Machine-learning estimates, not calculations

We ran estimated r²SCAN+rVV10 on cubic Mo (100) covered by rhombohedral Sb (01-15) and found that its interface separation energy is 3.24 J m⁻².
We ran estimated r²SCAN+rVV10 on cubic Cu (111) covered by cubic YPd3 (111) and found that its interface separation energy is 3.1 J m⁻².